Calculated results with some random noise added

approximate HSE06 gives the Mo_In substitutional defect paired with the C_O substitutional defect at nearest-neighbour distance in bixbyite In2O3 [Ia-3] (remark: a level of C_O–Mo_In may be missing; at or just beyond a band edge in HSE06) a ε(+1/0) − E_V of 3.07 eV.
approximate HSE06 predicts that In substituting for Sn as a nearest neighbour of Al substituting for Sn in rutile SnO2 (remark: Al_Sn–In_Sn(+2) can rearrange into a lower defect; the host may rearrange around Al_Sn–In_Sn(+2); the host may rearrange around Al_Sn–In_Sn(+1)) has a transition level above valence band (+2/+1) of -0.65 eV.
approximate HSE06 gives the V_Al defect adjacent to a vacancy left by a missing O atom in θ-Al2O3 a location of ε(+2/+1) above the valence band edge of 0.05 eV.
approximate HSE06 gives As on N's site next to Ca on Ga's site in wurtzite GaN [P63mc] (remark: As_N–Ca_Ga can rearrange into a lower defect) a transition level for +3/+2 relative to the VBM of 0.76 eV.
approximate HSE06 predicts that a nearest-neighbor pair of interstitial hydrogen and a missing carbon atom in 3C-SiC [F-43m] has a transition level above valence band (+1/0) of 2.11 eV.
approximate HSE06 gives the 1NN complex of the Si-on-Hf substitution with an extra Li atom between lattice sites in monoclinic HfO2 a ε(+1/-1) referenced to the valence band edge of 4.08 eV.
approximate HSE06 gives substitutional Al on the Si sublattice paired with P in place of one Si atom in ZrSiO4 [I41/amd] a ε(0/-2) − E_V of 5.77 eV.
approximate HSE06 predicts that C on Si's site next to S on O's site in quartz (SiO2) [P3221] (remark: C_Si–S_O(-2) can rearrange into a lower defect; some electrons of C_Si–S_O(-2) may be the host's own; C_Si–S_O can rearrange into a lower defect; the host may rearrange around C_Si–S_O(-2)) has a E(-1/-2) − E_VBM of 7.88 eV.